1. orthorhombic strontium hydride (001) covered by cubic yttrium hexaboride (110): ML-r²SCAN+rVV10 (remark: this method failed a lab check) work of separation per unit area 1.71 J m⁻²
2. Al(001) on LaAlO3(10−14) (rhombohedral perovskite structure): ML-r²SCAN+rVV10 with HSE06 band edges Schottky barrier Φ_n 1.03 eV
3. Ti5Mn4Pd (P4/mmm), (101) surface: ML-r2SCAN meta-GGA surface energy γ 2.04 J m⁻²
4. hexagonal tungsten diselenide (0001) with a cubic lead sulfide (111) overlayer: ML-r²SCAN+rVV10 with HSE06 band edges valence-band edge of PbS above that of WSe₂ 0.98 eV
5. cubic aluminum(111) on an orthorhombic AlInN₂(110) [wurtzite (10-10)] substrate: ML-r²SCAN+rVV10 with HSE06 band edges (remark: this method failed a lab check) Schottky barrier Φ_n 0.22 eV
6. GaAsO4 (P1), (100) surface, from the bulk band edges: ML-r2SCAN meta-GGA ionization potential 9.44 eV
7. TiAl₁₂Ag₃ (No. 123): ML-r2SCAN meta-GGA plasma energy 5.06 eV
8. V₃Zn (No. 223), vanadium vacancy migration, path: the easiest: ML-r²SCAN on a learned potential's paths migration energy barrier 0.53 eV
9. In0.375Ga0.625As/Al0.1875Ga0.8125As0.4375Sb0.5625 on In0.25Al0.75As(001): ML-HSE06+SOC (remark: this method failed a lab check) conduction-band edge of Al₀.₁₈₇₅Ga₀.₈₁₂₅As₀.₄₃₇₅Sb₀.₅₆₂₅ above that of In₀.₃₇₅Ga₀.₆₂₅As 0.70 eV
10. Ge₃IrSO₁₁ (No. 160): ML-HSE06 hybrid DFT estimated band gap 1.69 eV
11. Sr₂GeTe₄ (No. 40), substitutional Y on the Ge site: ML-r²SCAN+rVV10 with HSE06 band edges (remark: further charges may be stable) acceptor level (0/−) above E_v 0.37 eV
12. Be4TeSe7 (F-43m): ML-r2SCAN meta-GGA lattice contribution to the thermal conductivity at 300 K (directional average, single isotope per element, r2SCAN + BTE) 12.9 W/mK
13. disilicon dinitride oxide (010) with an iridium(001) overlayer: ML-r²SCAN+rVV10 with HSE06 band edges Schottky barrier Φ_n 4.46 eV
14. CrSr on amorphous HfSiO4: ML-r2SCAN meta-GGA (remark: a learned potential made the glass) rigid work of separation 2.40 J m⁻²
15. trigonal discandium carbide (0001) on a cubic potassium sulfide (111) substrate: ML-r²SCAN+rVV10 with HSE06 band edges (remark: this method failed a lab check) Schottky barrier Φ_n 0.68 eV
16. triclinic disilver dimolybdate, Li in an interstitial position: ML-HSE06 hybrid DFT (remark: further charges may be stable) donor level (+/0) above E_v 2.57 eV